Learned estimates of DFT results for known or invented materials (not first-principles results):

Cd(10-10)/PtSe2 monolayer junction by ML-r2SCAN+rVV10 → work of separation without relaxation 0.50 J m⁻²
amorphous Si–Ca–B–O–N (16.9 at.% Si, 15.5 at.% Ca, 13.3 at.% B, 24.4 at.% O and 29.9 at.% N) by ML-r2SCAN (remark: a learned potential made the glass) → total dielectric constant (electronic + ionic) 9.5
BaHf2O5 in Pnma, (100) surface by ML-r2SCAN → ionisation energy 4.63 eV
Ti2S in P-3m1 by ML-PBEsol+SOC → electrical resistivity at 300 K 27.9 uOhm cm
GaCa4N3 in P6_3/mmc, neutral v_N, N-rich chemical potentials by ML-r2SCAN → E_f 1.66 eV
ScBiN2 in Pmc2_1, Bi_i, at the allowed chemical potentials that minimize its formation energy by ML-r2SCAN with HSE06 band edges (remark: further charges may be stable) → formation energy ΔEf with the Fermi level at the center of the bandgap 3.20 eV
SrPd2InGa in P4/nmm by ML-r2SCAN → Drude plasma energy ħΩ_p 4.99 eV
MnTaTe2 in P21/c by ML-r2SCAN → predicted E_gap 0.00 eV